Output of a DFT surrogate for known or invented materials (not calculations):

Within ML-r²SCAN+rVV10, AlGaN₂(110) [Pmc2₁] [wurtzite (10-10)] deposited on ZnAl₂S₄(100) [Fd3̄m] (remark: this method failed a lab check) is found to have a W_sep of 1.26 J m⁻².
Within ML-r²SCAN+rVV10, Ag₂F(101̄0) [P3̄m1] deposited on TaC(100) [Fm3̄m] (remark: this method failed a lab check) is found to have a W_sep of 2.02 J m⁻².
Fm-3m SrF2(111) on Cmcm ScGe2(010) was studied in ML-r²SCAN+rVV10 (remark: this method failed a lab check), where its W_sep equals 0.95 J m⁻².
SrSe(100) [Fm3̄m] deposited on SrZnF₄(001) [I4₁/a] was studied in ML-r²SCAN+rVV10 (remark: this method failed a lab check), where its W_sep equals 0.87 J m⁻².
Fm-3m CoSi2(110) on Fd-3m TiW(100) [bcc (100)] was studied in ML-r²SCAN+rVV10 (remark: this method failed a lab check), where its W_sep equals 4.22 J m⁻².
Within ML-r²SCAN+rVV10, PbS(100) [Fm3̄m] deposited on AlF₃(112̄0) [R3̄c] (remark: this method failed a lab check) is found to have a W_sep of 0.32 J m⁻².
Pca21 ZrO2(100) on Cmcm Ta3N5(001) was studied in ML-r²SCAN+rVV10 (remark: this method failed a lab check), where its W_sep equals 2.02 J m⁻².
P63mc MgTe(10-10) on Pn-3m Ag2O(110) was studied in ML-r²SCAN+rVV10 (remark: this method failed a lab check), where its W_sep equals 1.71 J m⁻².
Within ML-r²SCAN+rVV10, KHgF₃(100) [Pm3̄m] deposited on Nb₄N₅(001) [I4/m] (remark: this method failed a lab check) is found to have a W_sep of 2.90 J m⁻².
Within ML-r²SCAN+rVV10, RuAl(100) [Pm3̄m] deposited on GaSe(0001) [P6̄m2] (remark: this method failed a lab check) is found to have a W_sep of 1.67 J m⁻².
Within ML-r²SCAN+rVV10, SrHg(111) [Pm3̄m] deposited on Pr(0001) [P6₃/mmc] (remark: this method failed a lab check) is found to have a W_sep of 1.58 J m⁻².
HfIr₃(100) [Pm3̄m] deposited on NaMgAs(001) [P4/nmm] was studied in ML-r²SCAN+rVV10 (remark: this method failed a lab check), where its W_sep equals 1.49 J m⁻².
Im-3m Nb(111) on Fd-3m HfW2(111) was studied in ML-r²SCAN+rVV10 (remark: this method failed a lab check), where its W_sep equals 5.72 J m⁻².
Zr₅Al₃C(101̄0) [P6₃/mcm] deposited on Bi₂Ir₂O₇(111) [Fd3̄m] was studied in ML-r²SCAN+rVV10 (remark: this method failed a lab check), where its W_sep equals 4.42 J m⁻².
Within ML-r²SCAN+rVV10, MgGeAs₂(100) [I4̄2d] deposited on KCuO₂(010) [Cmcm], fit 2 (remark: this method failed a lab check) is found to have a W_sep of 0.26 J m⁻².
Within ML-r²SCAN+rVV10, Nb₃Sn(111) [Pm3̄n] deposited on SrMg₂N₂(0001) [P3̄m1] (remark: this method failed a lab check) is found to have a W_sep of 2.31 J m⁻².
Within ML-r²SCAN+rVV10, NbN(101̄0) [P6̄m2] deposited on AgGaSe₂(110) [I4̄2d] (remark: this method failed a lab check) is found to have a W_sep of 0.51 J m⁻².
Within ML-r²SCAN+rVV10, MoTe₂(0001) [P6₃/mmc] deposited on SiO₂(101̄1) [P3₂21], fit 2 (remark: this method failed a lab check) is found to have a W_sep of 0.48 J m⁻².
LiCl(100) [Fm3̄m] deposited on LaGa₂(0001) [P6/mmm] was studied in ML-r²SCAN+rVV10 (remark: this method failed a lab check), where its W_sep equals 0.67 J m⁻².
P6/mmm ZrB2(11-20) on Ama2 Sr2GeSe4(010), fit 2 was studied in ML-r²SCAN+rVV10 (remark: this method failed a lab check), where its W_sep equals 1.47 J m⁻².
Within ML-r²SCAN+rVV10, Sc₃InN(100) [Pm3̄m] deposited on Ba₂ZnBi₂(010) [Ibam] (remark: this method failed a lab check) is found to have a W_sep of 0.96 J m⁻².
Within ML-r²SCAN+rVV10, W₅Si₃(100) [I4/mcm] deposited on Ti₃Al(0001) [P6₃/mmc] (remark: this method failed a lab check) is found to have a W_sep of 3.84 J m⁻².
Within ML-r²SCAN+rVV10, P63/mmc Ti2AlC(0001) on P63mc AlN(10-10) (remark: this method failed a lab check) is found to have a W_sep of 3.22 J m⁻².
MgNb₂O₆(010) [Pbcn] deposited on DyH₂(111) [Fm3̄m] was studied in ML-r²SCAN+rVV10 (remark: this method failed a lab check), where its W_sep equals 1.79 J m⁻².